| Crystal | Space group | System | Method | Formation energy E_f [eV] |
|---|---|---|---|---|
| monoclinic Ba2YCu5S6 | C2/m, No. 12 | neutral missing S atom, S-rich regime | ML-DFT-r2SCAN | 3.27 |
| monoclinic AcSbS3 | C2/c, No. 15 | neutral missing S atom, S-rich regime | ML-DFT-r2SCAN | 1.73 |
| 1:2 ordered perovskite barium cobalt niobate | - | neutral missing O atom, O-rich regime | ML-r²SCAN+U | 6.05 |
| orthorhombic Al3Sb2 | Pmma, No. 51 | neutral missing Al atom, Al-rich regime | ML-DFT-r2SCAN | 0.33 |